Estimates, from a fitted model

# ML-estimated band gap [eV]; ML-estimated Debye characteristic temperature [K]; ML-estimated thermal conductivity λ [W/(cm K)]; ML-estimated formation enthalpy [eV/atom]
EuAl0.05Fe1.95BiO6 | 1.99, 378, 0.0300, -2.08
Tl2Si(AsS3)2 | 2.10, 176, 0.0063, -0.42
Ba0.85SSr0.15 | 3.68, 247, 0.0261, -2.40
P63mc Cd0.5Zn0.9S0.1Se0.5 | 1.33, 214, 0.0100, -0.47
Pna21 LiGa0.08Fe0.92O2 | 2.41, 561, 0.071, -1.98
AlYTeBr4 (I-4, No. 82) | 3.13, 141, 0.0071, -1.61
Zn0.5Fe0.5S | 1.76, 308, 0.0476, -0.78
K6SeI4 (P4/mnc, No. 128) | 3.60, 143, 0.0098, -1.57